{"formula": "YNbCo", "sg": "I4/mmm", "xc": "ML-DFT (r2SCAN)", "predicted band gap [eV]": 0.0}
{"formula": "ThTe(110) grown on MgPdF₆(011̄2)", "xc": "ML-r2SCAN+rVV10", "remark": "this method failed a lab check", "work of separation [J/m²]": 5.6}
{"formula": "CrIrZn₂", "sg": "Pmmn", "xc": "ML-DFT (r2SCAN)", "plasma frequency [eV]": 3.4}
{"formula": "Al₃Zr₃Os₄Hg₃", "sg": "R3m", "case": "(0001)-oriented surface", "xc": "ML-RPBE", "adsorption energy of H by RPBE [eV]": 0.2}
{"formula": "FeCo(110) contact to AlSb(100), lattice match 2", "xc": "ML-r2SCAN+rVV10 with HSE06 band edges", "remark": "this method failed a lab check", "electron barrier [eV]": 1.2}
{"formula": "amorphous B25N47H28 at 2.491 g/cm³", "xc": "ML-DFT (r2SCAN)", "remark": "a learned potential made the glass", "static dielectric constant": 6.2}
{"formula": "interface of Si₀.₁₂₅Ge₀.₈₇₅ with In₀.₅₆₂₅Al₀.₄₃₇₅P, pseudomorphic on InP(001)", "xc": "ML-HSE06+SOC", "remark": "this method failed a lab check", "hole barrier from the first layer into the second [eV]": 1.1}
{"formula": "ordered SrGa₀.₇₅Al₁.₂₅O₄", "sg": "R32", "xc": "ML-hybrid DFT (HSE06)", "static permittivity": 9}